formula, space group, case, theory, remark, result
FeGa3, P42/mnm, -, ML-hybrid DFT (HSE06), -, electronic permittivity 19.8
La3LuO13Si3Sr, P21, -, ML-DFT (r2SCAN), without LO-TO splitting, highest zone-center phonon 993 cm⁻¹
Ga4HgTe3, P2/c, "neutral vacant gallium site, Ga-rich growth conditions", ML-r2SCAN+rVV10, -, formation energy 0.12 eV
CaMoO4(112), Pnma, from the bulk band edges, ML-DFT (r2SCAN), -, ionization energy 8.05 eV
C13H11NOS, P21, "neutral vacant oxygen site, O-rich growth conditions", ML-DFT (r2SCAN), -, formation energy 2.92 eV
ordered In0.25Ga0.75S, Pnma, -, ML-r2SCAN+rVV10, -, shear modulus 21.9 GPa
"crystalline Zr3MoN4 on a-ZrO2, with 2 interfacial O atoms per nm²", -, -, ML-DFT (r2SCAN), a learned potential made the glass; this method failed a lab check, effective work function 3.81 eV
Cu2GeTe5Zr4, Cmmm, "neutral vacant copper site, Cu-rich growth conditions", ML-r2SCAN+rVV10, -, formation energy 0.31 eV